Estimates for ideal, clean interfaces

ZnCl₂ (100) [Pna2₁] covered by TiSi₂ (111) [Fddd]
functional: surrogate r²SCAN+rVV10
remark: this method failed a lab check: work of separation
ideal work of separation: 0.61 J/m²

film of Ni (111) on TaSi₂ (0001)
functional: surrogate r²SCAN+rVV10
remark: this method has passed no lab check, and failed one on pairs that react
ideal work of separation: 4.71 J/m²

NiB (010) [Cmcm] covered by PdCoO₂ (011̄2) [R3̄m]
functional: surrogate r²SCAN+rVV10
ideal work of separation: 1.96 J/m²

Ag₂MoO₄ (111) [Fd3̄m] covered by Co₂AlSi₂ (0001) [P3̄m1]
functional: surrogate r²SCAN+rVV10
remark: this method failed a lab check: work of separation
ideal work of separation: 1.28 J/m²

HfSiO₄ (101) [I4₁/amd] covered by Rb₂PtC₂ (101̄0) [P3̄m1]
functional: surrogate r²SCAN+rVV10
ideal work of separation: 0.74 J/m²

film of Nb (110) on PtSi (210)
functional: surrogate r²SCAN+rVV10
remark: this method has passed no lab check, and failed one on pairs that react
ideal work of separation: 3.56 J/m²

CaI₂ (0001) [P3̄m1] covered by K₂PdCl₆ (111) [Fm3̄m]
functional: surrogate r²SCAN+rVV10
ideal work of separation: 0.17 J/m²

Te₃SeO₈ (001) [P1̄] covered by TaGe₂ (101̄0) [P6₂22]
functional: surrogate r²SCAN+rVV10
remark: this method failed a lab check: work of separation
ideal work of separation: 1.3 J/m²

KPrO₂ (101̄4) [R3̄m] covered by HfZrO₄ (001) [P1̄] [baddeleyite (001)]
functional: surrogate r²SCAN+rVV10
ideal work of separation: 1.44 J/m²

HoTe (100) [Fm3̄m] covered by SrGa₄ (103) [I4/mmm]
functional: surrogate r²SCAN+rVV10
ideal work of separation: 1.17 J/m²

Lu₂Si₂O₇ (010) [C2/m] covered by CuAu (001) [P4/mmm]
functional: surrogate r²SCAN+rVV10
remark: this method failed a lab check: work of separation
ideal work of separation: 1.43 J/m²

LuMg (100) [Pm3̄m] covered by CuAu₃ (100) [Pm3̄m]
functional: surrogate r²SCAN+rVV10
ideal work of separation: 4.17 J/m²

BaS (100) [Fm3̄m] covered by HoRh (100) [Pm3̄m]
functional: surrogate r²SCAN+rVV10
remark: this method failed a lab check: work of separation
ideal work of separation: 1.22 J/m²

film of Rh (001) on KMgF₃ (110)
functional: surrogate r²SCAN+rVV10
remark: this method failed a lab check: a work of adhesion's change between two substrates
ideal work of separation: 0.71 J/m²

NaRhO₂ (101̄4) [R3̄m] covered by ZrTe₃ (001) [P2₁/m]
functional: surrogate r²SCAN+rVV10
remark: this method failed a lab check: work of separation
ideal work of separation: 0.81 J/m²

PtAl (110) [P2₁3] covered by Ca (111) [Fm3̄m]
functional: surrogate r²SCAN+rVV10
ideal work of separation: 2.77 J/m²

FeS₂ (100) [Pa3̄] covered by Cr₅B₃ (001) [I4/mcm]
functional: surrogate r²SCAN+rVV10
remark: this method failed a lab check: work of separation
ideal work of separation: 4.03 J/m²

YbIn (111) [Pm3̄m] covered by Cd (0001) [P6₃/mmc]
functional: surrogate r²SCAN+rVV10
ideal work of separation: 1.51 J/m²

BeTe (110) [F4̄3m] covered by ZrPtGe (100) [Pnma]
functional: surrogate r²SCAN+rVV10
remark: this method failed a lab check: work of separation
ideal work of separation: 1.79 J/m²

P63/mmc Zr3Al3C5(0001) on Fm-3m YH2(111)
functional: surrogate r²SCAN+rVV10
ideal work of separation: 1.69 J/m²

Fm-3m RbF(100) on R-3m RbLuSe2(11-20)
functional: surrogate r²SCAN+rVV10
ideal work of separation: 0.47 J/m²

Zr₅Si₃ (101̄0) [P6₃/mcm] covered by MgPd (110) [Pm3̄m]
functional: surrogate r²SCAN+rVV10
ideal work of separation: 3.11 J/m²

V₅Si₃ (100) [I4/mcm] covered by Co₂MnGa (100) [Fm3̄m]
functional: surrogate r²SCAN+rVV10
ideal work of separation: 4.93 J/m²

P63/mmc Al5C3N(0001) on R-3m Sb2Te3(0001)
functional: surrogate r²SCAN+rVV10
ideal work of separation: 0.37 J/m²

B₆P (0001) [R3̄m] covered by Ti₂C (111) [Fd3̄m]
functional: surrogate r²SCAN+rVV10
remark: this method failed a lab check: work of separation
ideal work of separation: 5.9 J/m²

Ba₃V₂O₈ (0001) [R3̄m] covered by TiGe₂ (010) [Fddd]
functional: surrogate r²SCAN+rVV10
remark: this method failed a lab check: work of separation
ideal work of separation: 0.36 J/m²

Hf₂N₂S (011̄1) [P3̄m1] covered by Tc (101̄0) [P6₃/mmc]
functional: surrogate r²SCAN+rVV10
remark: this method failed a lab check: work of separation
ideal work of separation: 2.59 J/m²

Y₅Ge₃ (0001) [P6₃/mcm] covered by TiSi₂ (010) [Fddd]
functional: surrogate r²SCAN+rVV10
ideal work of separation: 2.98 J/m²

Zn (101̄0) [P6₃/mmc] covered by PrCd (110) [Pm3̄m]
functional: surrogate r²SCAN+rVV10
ideal work of separation: 1.89 J/m²

YCu₅ (101̄0) [P6/mmm] covered by Ru₅Si₃ (010) [Pbam]
functional: surrogate r²SCAN+rVV10
ideal work of separation: 3.89 J/m²

Cr₅B₃ (001) [I4/mcm] covered by Tl (101̄0) [P6₃/mmc]
functional: surrogate r²SCAN+rVV10
ideal work of separation: 2.28 J/m²

NdMg₂ (111) [Fd3̄m] covered by Nb₂GaC (0001) [P6₃/mmc]
functional: surrogate r²SCAN+rVV10
ideal work of separation: 3.11 J/m²